Estimated by a model fitted to DFT

compound, theory, remark, interfacial work of separation [J m-2]
B2O3 (01−11)/Zr (0001) interface, surrogate r2SCAN+rVV10, this method failed a lab check: a work of adhesion's change between two substrates, 1.2
Sr-terminated SrZrO3 (101)/Re (0001) interface, surrogate r2SCAN+rVV10, this method failed a lab check: a work of adhesion's change between two substrates, 1.1